Estimates, from a fitted model

For each compound: ML-estimated enthalpy of formation [eV/atom]; ML-estimated melting temperature [K]; ML-estimated Debye temperature θ_D [K]; ML-estimated volume per atom [Å³/atom]
LiBa2O4: -2.27 1350 302 15.47
Eu3Ni11: -0.22 1519 297 14.36
Rh2TiSi: -0.95 2082 390 13.60
Ca3Te4: -1.49 1395 198 32.2
YRbF4: -3.99 1242 306 16.74
CsAuCl4 (caesium tetrachloroaurate) (space group No. 15): -1.09 553 110 31.0
FeIn2C2: 0.36 1188 340 14.11
BiEu: -1.06 1506 147 34.8
Au2Mg: -0.43 1314 188 17.25
Cr2Si2O7: -2.74 2004 730 10.23
NdSb5O14: -1.90 1599 425 12.58
IrB (iridium monoboride): -0.23 1915 310 10.27
SnHf2O6: -3.22 2585 508 11.83